Estimates, from a fitted model

# ML-estimated bandgap [electronvolts]; ML-estimated energy of formation [eV/atom]; ML-estimated volume per atom [Å³ per atom]
Re3P7 (Im-3m, cubic) 0.49 -0.46 14.5
Rb0.08Ag0.92AlS2 (I-42d) 3.21 -0.96 21
Ga2PbCl2 (C2/c, monoclinic) 2.01 -0.81 26
lithium scandium bromide (Li3ScBr6) 4.34 -1.88 25
Eu0.95Sr0.05ErCuS3 1.94 -1.93 21
Ce0.99La0.01O2 3.25 -3.80 13.3
Rb3Cu1.5Hg0.5Cl7 2.00 -1.54 28
CaCdGeO4 4.06 -2.28 13.9
RbCd4Ga5O12 2.85 -1.89 13.4
Te0.85O0.15 0.67 -0.23 31
K3Ta2SnSe11 1.55 -0.85 29
strontium zirconium selenide (SrZrSe3) 1.23 -1.84 26
Cs3Bi0.51Sb1.49Br9 2.42 -1.31 38
Ba2As1.47Sb0.53S5 1.95 -1.24 27
BaHgGeS4 3.12 -1.04 26
Al0.09Ga1.91O3 5.05 -2.31 10.4